Neural-network predictions:

crystal; theory; remark; work of separation [J/m²]
two-layer AlSiSe3 slab; ML-r2SCAN+rVV10; this method failed a lab check; 0.246